NaP (sodium monophosphide) [P2$_{1}$2$_{1}$2$_{1}$], P-site O (O$_{\mathrm{P}}$) by ML-r2SCAN with HSE06 band edges (remark: further charges may be stable) => donor level (+1/0) above E$_{v}$ 0.35 eV